Crystal  Symmetry  Method  Second-order elastic constant C12 [GPa]
Ba2 Pd1 Sn1  P4/mmm, tetragonal  ML-r2SCAN meta-GGA  23